Machine-learning estimates, not calculations

With ML-estimated r2SCAN+rVV10, we obtain for tetragonal copper zinc germanium selenide (001)/tetragonal barium peroxide (001) a work of separation of 0.59 J m-2.
With ML-estimated r2SCAN+rVV10, we obtain for hexagonal ruthenium (10-11)/face-centered cubic palladium (110) a work of separation of 4.24 J m-2.
With ML-estimated r2SCAN+rVV10, we obtain for orthorhombic nickel germanide (101)/orthorhombic dicalcium silicide (011) (remark: this method failed a lab check: work of separation) a work of separation of 2.01 J m-2.
With ML-estimated r2SCAN+rVV10, we obtain for Fm-3m Au(100) on R-3m Bi(01-12) a work of separation of 1.6 J m-2.
Calculations on cubic scandium antimonide (100)/rhombohedral indium monoselenide (0001) with ML-estimated r2SCAN+rVV10 (remark: this method failed a lab check: work of separation) yield a work of separation of 0.21 J m-2.
With ML-estimated r2SCAN+rVV10, we obtain for orthorhombic perovskite sodium magnesium fluoride (101)/orthorhombic Bi2TeO6 (010) a work of separation of 1.35 J m-2.
Calculations on orthorhombic platinum digermanide (010)/tetragonal silver aluminum sulfide (103) with ML-estimated r2SCAN+rVV10 (remark: this method failed a lab check: work of separation) yield a work of separation of 0.82 J m-2.
With ML-estimated r2SCAN+rVV10, we obtain for lanthanum (001) on an α-silicon nitride-structured silicon nitride (10−10) substrate (remark: this method failed its lab check) a work of separation of 3.52 J m-2.